Neural-network predictions for materials that may not exist (not calculations)

Q: What does ML-PBE0 give for C12H19NO4 in No. 4 (remark: without LO-TO splitting)?
A: The highest zone-center phonon frequency is 3251 cm⁻¹.

Task: estimate the ML-DD-RSH-CAM result for Cl on O's site in Pb5Ti5O14 in P1 (remark: further charges may be stable).
Answer: transition level above valence band (+1/0) 0.72 eV